Estimates, from a fitted model

Columns: ML-estimated bulk modulus B [GPa]; ML-estimated hardness [HV]
AgSH: 26.3, 68
NbBiSe4: 40.4, 170
MnCr2Hg: 96, 330
Ni5Al3: 167, 525
AgZnH3: 42.8, 170
LuSi12: 93, 900
EuCu2Si1.29Ge0.71 (I4/mmm): 89, 526
CaHfP: 74, 516
GdPd2.25Au0.75B0.35: 139, 410
Al2In: 63, 100
YNi4P12: 138, 1200
EuB0.48Pd2.25Au0.75: 119, 380
CoTi0.99Si0.01F6: 15.4, 340
Na2ZnH4: 20.4, 150
Rb2SeBr6: 16.1, 80
Mn3As4H2Pb2O16 (P2_1/c, #14): 65, 320
Pt0.21Au0.79Se2: 45.2, 160
TeP2Pb2O9: 54, 300
Nd2Ge2O7 (Fd-3m, #227): 213, 1400
Re2GaC: 255, 764
Pr3TlAg3B3O11: 98, 519
CaGa4: 59, 350
Pr6CrSbO13: 142, 800
Ca2Y3Ti8N15: 179, 1500